Machine-learning estimates, not calculations

Compound	Theory	Work of separation [J/m²]
Ti3O (0001) on a Cu3Au (111) substrate	ML-estimated r2SCAN+rVV10	4.05